Neural-network predictions for materials that may not exist (not calculations):

ML-r²SCAN+rVV10 run on Cs₂EuNb₆Cl₁₈ (R3̄) finished: C44 = 15.6 GPa
ML-r2SCAN run on RhVO3 (Cmcm) finished: C44 = 63.5 GPa
ML-r2SCAN run on Y₆Mg₅Sn (Cmmm) finished: C44 = 51.7 GPa
ML-r2SCAN run on YRu₂Ge₂ (I4/mmm) finished: C44 = 58.3 GPa
ML-r2SCAN run on U₃FeAs₄ (P3̄) finished: C44 = 56.7 GPa
ML-r2SCAN run on Ca2LaYSb4 (P2/m) finished: C44 = 31.8 GPa
ML-r2SCAN run on ZrBe₂ (Amm2) finished: C44 = 93.5 GPa
ML-r²SCAN+rVV10 run on La₅Te₅I₂Br₃ (P4/nmm) finished: C44 = 18.7 GPa
ML-r2SCAN run on Sc₂SeS₂ (Immm) finished: C44 = 25.2 GPa
ML-r²SCAN+rVV10 run on Cu₂GeSe₂S (Cmc2₁) finished: C44 = 28.8 GPa
ML-r²SCAN+rVV10 run on Cs₂Gd₆N₂Se₇ (P1̄) finished: C44 = 20.2 GPa
ML-r2SCAN run on Cu6TiAl (P-6m2) finished: C44 = 43.8 GPa
ML-r2SCAN run on MnCo₅Pt₄ (C2/m) finished: C44 = 109.2 GPa
ML-r2SCAN run on Ba₂Fe₄In₃Si (P4̄m2) finished: C44 = 28.8 GPa
ML-r²SCAN+rVV10 run on CaTiSb₂ (R3̄m) finished: C44 = 46.4 GPa
ML-r2SCAN run on LaCu₂InP (P4/nmm) finished: C44 = 62.0 GPa